ML estimates for real and hypothetical materials (not first-principles results)

crystal; symmetry; functional; remark; result
(SiO2)0.632(TiO2)0.316(Al2O3)0.053 glass; -; an ML model of a learned potential; -; ρ_mass 2.60 g cm⁻³
amorphous Y26Te74; -; ML-r²SCAN+rVV10; a learned potential made the glass; elastic modulus (E) 29.0 GPa
tetragonal CaO2 (001) deposited on cubic CaO (100), lattice match 2; -; ML-r²SCAN+rVV10 with HSE06 band edges; -; VBO (film relative to the substrate) -0.62 eV
triclinic SrCa3ScSi5Ge3; No. 1; ML-GGA-PBEsol; -; resistivity ρ at 300 K 57 micro-ohm cm
film of Mo2S3 on AlSb (110); -; ML-r²SCAN; -; specific interfacial energy 0.18 J/m2
LaAl0.75Lu0.25O3/K0.5Ag0.5Ta0.25Sb0.75O3 heterostructure grown on SrTiO3(001); -; an ML model of a dielectric-dependent hybrid + spin-orbit coupling; this method failed a lab check; CBO (second layer relative to the first layer) -3.44 eV
orthorhombic HfTi2CN2; No. 71; ML-r²SCAN; -; predicted bandgap 0.00 eV
(Ta2O5)0.306(TiO2)0.507(Nb2O5)0.187 glass; -; ML-r²SCAN+rVV10; a learned potential made the glass; energy of formation ΔEf -3.06 eV atom⁻¹